# Estimates from a network trained on simulations for known or invented materials (not simulated directly)

| compound | space group | system | theory | remark | result |
|---|---|---|---|---|---|
| tellurium (Te) | #152 | O_Te | ML-DD-RSH-CAM | further charges may be stable | acceptor ionization energy (0/-1) 0.36 eV |
| MnZn₂SeS₂ | #1 | - | ML-r²SCAN+rVV10 | - | formation energy -0.94 eV/atom |
| SnGe2Si | I-42d | (102) surface | ML-r²SCAN+rVV10 | - | E_vac − E_VBM 4.91 eV |
| Sr₄YScCr₆S₁₆(0001) | #166 | - | ML-RPBE | - | DFT (RPBE) adsorption energy for O* 0.45 eV |
| amorphous Mo83Al17 oxide | - | - | ML-r2SCAN | a learned potential made the glass | DC dielectric constant 10.4 |
| non-crystalline silicon lanthanum scandium oxide (Si₀.₇₁La₀.₁₇Sc₀.₁₂O₁.₈₅₅) | - | - | ML-HSE06 | a learned potential made the glass | estimated band gap (tail states included) 5.79 eV |
| CoSi₂ on top of F-terminated diamond (110) | - | - | ML-r²SCAN with HSE06 band edges | this method failed a lab check | n-type Schottky barrier height 1.10 eV |
| cobalt (Co) | #194 | Y as a dilute alloying solute | ML-r2SCAN | - | enthalpy of solution from the pure element 1.80 eV |